Estimated by a model fitted to DFT

estimated HSE06 gives a complex of C on the Zn site and an extra, interstitial K atom in ZnTe [F-43m] (remark: shallow levels aren't counted) a transition level above valence band (+3/+1) of 0.41 eV.
surrogate HSE06 predicts that Fe in place of one Ti atom next to the Ti vacancy in anatase TiO2 (remark: shallow levels aren't counted) has a ε(+1/0) above the valence band maximum of 1.1 eV.
ML-HSE06 gives substitutional Sn on the Hf sublattice beside In on the Hf site in hafnon, HfSiO4 (remark: shallow levels aren't counted) a +1/0 ionization level above the VBM of 0.11 eV.
surrogate HSE06 gives an interstitial N atom directly beside Mg at a site normally held by Ga in beta-Ga2O3 (remark: shallow levels aren't counted) a location of ε(0/-1) above the valence band edge of 2.94 eV.
ML-estimated HSE06 gives an interstitial Li atom and one S atom in place of a host Ge atom on neighbouring sites in diamond-cubic Ge [Fd-3m] (remark: shallow levels aren't counted) a transition level above valence band (+1/-1) of 0.73 eV.
ML-estimated HSE06 gives an interstitial Be atom directly beside Na occupying one Zr site in monoclinic ZrO2 [P21/c] (remark: shallow levels aren't counted) a ε(+2/+1) above the valence band maximum of 0.27 eV.
surrogate HSE06 gives Ag in place of one Zn atom next to Cd substituting for Zn in cubic ZnS (remark: shallow levels aren't counted) a 0/-1 level relative to the VBM of 0.7 eV.
estimated HSE06 gives the O_i defect directly beside an interstitial Al atom in rhombohedral LaAlO3 [R-3c] (remark: shallow levels aren't counted) a transition level above valence band (+3/+1) of 2.35 eV.
estimated HSE06 gives a nearest-neighbor pair of an extra, interstitial Mn atom and substitutional F on the Ca sublattice in fluorite CaF2 (remark: shallow levels aren't counted) a E(+2/+1) − E_VBM of 3.31 eV.
ML-predicted HSE06 predicts that substitutional Mn on the C site and interstitial N side by side in 4H-SiC [P63mc] (remark: shallow levels aren't counted) has a transition level above valence band (+1/0) of 1.22 eV.
surrogate HSE06 predicts that the In_Al-Sn_Al complex in sapphire (Al2O3) (remark: shallow levels aren't counted) has a position of the -1/-3 level above the VBM of 7.82 eV.
ML-HSE06 gives S replacing a Si atom beside a S atom occupying a Ge site in zinc-blende SiGe (an ordered alloy) (remark: shallow levels aren't counted) a thermodynamic +1/0 level above the valence band of 0.75 eV.
ML-HSE06 gives Sc substituting for Hf as a nearest neighbour of the N-on-O substitution in monoclinic HfO2 [P21/c] (remark: shallow levels aren't counted) a +4/+3 ionization level above the VBM of 0.75 eV.
ML-HSE06 gives As on Ga's site next to interstitial Na in zinc-blende GaP [F-43m] (remark: shallow levels aren't counted) a position of the +2/+1 level above the VBM of 0.59 eV.
ML-predicted hybrid DFT (HSE06) predicts that a complex of a vanadium interstitial and a vanadium interstitial in rutile GeO₂ (remark: shallow levels aren't counted) has a (2+/+) double donor level above the valence band of 2.95 eV.
surrogate HSE06 gives P on O's site next to interstitial vanadium (V, which isn't a vacancy) in hexagonal La2O3 [P-3m1] (remark: shallow levels aren't counted) a charge-state transition level (0/+) referenced to the VBM of 3.46 eV.